Predictions of a model fitted to DFT for materials that may not exist (not first-principles results).

Within ML-r2SCAN+U and PBEsol+U, monoclinic Fe5N2Ni5O25P3 in #15 is found to have a static εr of 11.8. tetragonal mercury gallium telluride (HgGa2Te4) in #82 was studied in ML-r²SCAN, where its static εr equals 13.9. monoclinic B4O8Pu in #15 was studied in ML-r2SCAN+U and HSE06, where its static εr equals 10.8. tetragonal FeNaS2 in #122 was studied in ML-r2SCAN and HSE06, where its static εr equals 8.8. orthorhombic LaLuO5Ti in #55 was studied in ML-r²SCAN, where its static εr equals 23.4. Within ML-r2SCAN+U+rVV10 and HSE06, monoclinic CoF5Li2 in #15 is found to have a static εr of 7.7. Within ML-r²SCAN, Cs3KHf2O6 in P21 is found to have a static εr of 10.6. Within ML-r2SCAN+rVV10, orthorhombic S10SbTa2 in #18 is found to have a static εr of 7.0. Within ML-r2SCAN and r2SCAN+rVV10, orthorhombic BaMn3S4 in #40 is found to have a static εr of 11.4. Within ML-r2SCANh, LaY3O6 in C2 is found to have a static εr of 13.5. Within ML-r2SCANh, tetragonal ordered ZnTe0.2Se0.8 in #119 is found to have a static εr of 9.3. Within ML-r2SCANh, Li4Sr3Hf2N6 in C2/m is found to have a static εr of 18.6.